ML-DFT (r2SCAN) gives Ta12Ti4Be3GaFe12(1 0 1) surface (Pmmm) an E_ad of F using r²SCAN of -2.36 eV.
ML-RPBE gives FeHf6(0 1 0) surface (C2/m) an adsorption energy of atomic carbon at the GGA-RPBE level of 0.21 eV.